Please note that all values here are machine-learned estimates of the indicated method's results, not actual calculations or measurements. Some random noise has been added.

As for a Cu–W defect pair (Cu<sub>Si</sub>–W<sub>i</sub>) in diamond cubic Si (Fd-3m, cubic), the binding energy (positive if they attract) (between neutral defects) with ML-predicted hybrid DFT (HSE06) comes out at 2.0 eV.
The ML-predicted hybrid DFT (HSE06) prediction for the complex binding energy (neutral defects, positive = bound) of the Zn–O complex (ZnGe–OGe) in diamond-cubic Ge is 1.3 eV.
The ML-predicted hybrid DFT (HSE06) number for the incremental binding energy (separate cluster and interstitial minus the combined complex, all neutral) of a single palladium interstitial added to a dopant-vacancy complex of composition Bi2V in diamond cubic Si (Fd-3m) is 2.3 eV.
In the ML-predicted hybrid DFT (HSE06) description of Na on Si's site next to Sc on Si's site in diamond cubic Si (Fd-3m), the binding energy (positive if they attract) (between neutral defects) is 2.88 eV.
Note on Al on Ge's site next to interstitial W in zinc-blende SiGe (F-43m, an ordered alloy): binding energy Eb (neutral pair from neutral constituents, isolated defects minus complex) with ML-predicted hybrid DFT (HSE06) is 1.5 eV.
Within ML-predicted hybrid DFT (HSE06), the pair binding energy (positive = bound) for neutral defects for Ca on Ge's site next to Nb on Si's site in zinc-blende SiGe (F-43m, an ordered alloy) comes to about 3.5 eV.
Using ML-predicted hybrid DFT (HSE06), we find that the interstitial detachment energy (cost of moving the added interstitial far from the cluster, all species neutral) for a vacancy with one C on neighbouring lattice sites in diamond-cubic Ge (Fd-3m) with zirconium at an interstitial site attached is about 4.5 eV.
Within the ML-predicted hybrid DFT (HSE06) approximation, the complex binding energy (positive = bound) for neutral defects for a Cr–Pt defect pair (Cr(Si)–Pt(Si)) in zinc blende Si0.5Ge0.5 (an ordered alloy) takes the value about 0.6 eV.
For the TeB2V complex in diamond cubic silicon (Fd3̄m, No. 227), we find the ML-predicted hybrid DFT (HSE06) total complex binding energy (summed formation energies of the neutral constituents minus that of the neutral cluster) to be 4.0 eV.
Our ML-predicted hybrid DFT (HSE06) estimate of the complex binding energy (positive means attraction) for neutral defects for a Na_Ge-Ca_Ge pair in α-germanium is about 3.16 eV.
According to ML-predicted hybrid DFT (HSE06), the binding energy (positive if they attract) (between neutral defects) for the (La$_\text{Si}$ + Au$_\text{i}$) complex in zinc-blende SiGe (long-range-ordered alloy) equals 1.8 eV.
Here the binding energy of the complex (neutral pair from neutral constituents, > 0 is attractive) for Hf on Si's site next to Ni on Si's site in zinc-blende SiGe (F-43m, an ordered alloy) is given by ML-predicted hybrid DFT (HSE06) as about 1.3 eV.
Density functional theory with ML-predicted hybrid DFT (HSE06) puts the interstitial trapping energy (energy before capture minus energy after, neutral charge states throughout) for a vacant site bordered by one Bi in substitutional positions in diamond-cubic germanium after capturing one fluorine atom in an interstitial position at 1.8 eV.
Turning to a monovacancy with two Sb and two In substituted in its first shell in diamond cubic silicon (remark: all defects neutral), the ML-predicted hybrid DFT (HSE06) total cluster binding energy amounts to 6.2 eV.
We consider Ag on Si's site next to C on Si's site in diamond cubic Si (Fd-3m), for which the ML-predicted hybrid DFT (HSE06) binding energy (positive if they attract) (between neutral defects) is 0.5 eV.
For reference, the ML-predicted hybrid DFT (HSE06) E_b (isolated defects minus complex) for neutral defects for the Sb-Ni pair (Sb_Ge–Ni_Ge) in diamond-cubic germanium is 1.23 eV.
Based on ML-predicted hybrid DFT (HSE06), the trapping energy (energy released when the neutral cluster binds one more neutral interstitial) for a complex of one vacancy and two Sn on adjoining lattice sites in diamond cubic Si (Fd-3m) after capturing a single gold interstitial is estimated at about 4.29 eV.
